{"compound": "GaNb5Si2", "space_group": "I4/mcm", "method": "ML-r²SCAN", "ρλ [×10⁻¹⁶ Ω m²]": 29.0}
{"compound": "In2ZnCa2", "space_group": "C2/m", "method": "ML-r²SCAN", "ρλ [×10⁻¹⁶ Ω m²]": 19.4}
{"compound": "Ti2Pa2Y7C8", "space_group": "Amm2", "method": "ML-r²SCAN", "ρλ [×10⁻¹⁶ Ω m²]": 37.6}
{"compound": "Ag6SrSi2", "space_group": "P4/mmm", "method": "ML-r²SCAN", "ρλ [×10⁻¹⁶ Ω m²]": 15.6}
{"compound": "AuSr4Te2Se", "space_group": "I-4m2", "method": "ML-r2SCAN+rVV10", "ρλ [×10⁻¹⁶ Ω m²]": 50.0}
{"compound": "InNi6Ag12", "space_group": "Im-3", "method": "ML-r²SCAN", "ρλ [×10⁻¹⁶ Ω m²]": 13.7}
{"compound": "Al2Pd3Ca8", "space_group": "P4212", "method": "ML-r²SCAN", "ρλ [×10⁻¹⁶ Ω m²]": 32.2}
{"compound": "Ti2YSi2", "space_group": "I4/mmm", "method": "ML-r²SCAN", "ρλ [×10⁻¹⁶ Ω m²]": 22.1}
{"compound": "ScNiP", "space_group": "P-62m", "method": "ML-r²SCAN", "ρλ [×10⁻¹⁶ Ω m²]": 75}
{"compound": "Mn2Ge", "space_group": "I4/mmm", "method": "ML-r²SCAN", "ρλ [×10⁻¹⁶ Ω m²]": 20.6}
{"compound": "Ni3BaGe2", "space_group": "P63/mmc", "method": "ML-r²SCAN", "ρλ [×10⁻¹⁶ Ω m²]": 13.1}
{"compound": "Ag6Zr2La", "space_group": "R-3m", "method": "ML-r²SCAN", "ρλ [×10⁻¹⁶ Ω m²]": 17.2}
{"compound": "La3Sb4Sn4", "space_group": "Immm", "method": "ML-r²SCAN", "ρλ [×10⁻¹⁶ Ω m²]": 27.6}
{"compound": "AlAu6Ti5", "space_group": "Immm", "method": "ML-r²SCAN", "ρλ [×10⁻¹⁶ Ω m²]": 18.1}
{"compound": "Al5GaZr4", "space_group": "P4/mmm", "method": "ML-r²SCAN", "ρλ [×10⁻¹⁶ Ω m²]": 12.8}
{"compound": "GaIrV", "space_group": "Cmcm", "method": "ML-r²SCAN", "ρλ [×10⁻¹⁶ Ω m²]": 15.7}
{"compound": "CoVZr", "space_group": "Amm2", "method": "ML-r²SCAN", "ρλ [×10⁻¹⁶ Ω m²]": 28.4}
{"compound": "Sn5AgP4", "space_group": "I4/mmm", "method": "ML-r²SCAN", "ρλ [×10⁻¹⁶ Ω m²]": 13.1}
{"compound": "MoNb3Ta9Th12Hf", "space_group": "P21/m", "method": "ML-r²SCAN", "ρλ [×10⁻¹⁶ Ω m²]": 15.4}
{"compound": "In3NiMg3Ge2", "space_group": "P-62m", "method": "ML-r²SCAN", "ρλ [×10⁻¹⁶ Ω m²]": 25.1}
{"compound": "Ca2Hf4Mn3In", "space_group": "P-4m2", "method": "ML-r²SCAN", "ρλ [×10⁻¹⁶ Ω m²]": 27.7}
{"compound": "Mn17Er2C3", "space_group": "R-3m", "method": "ML-r²SCAN", "ρλ [×10⁻¹⁶ Ω m²]": 52.1}
{"compound": "Bi2Y3Se", "space_group": "Immm", "method": "ML-r2SCAN+rVV10", "ρλ [×10⁻¹⁶ Ω m²]": 25.8}
{"compound": "SnAg2Zn2", "space_group": "Fmm2", "method": "ML-r²SCAN", "ρλ [×10⁻¹⁶ Ω m²]": 11.7}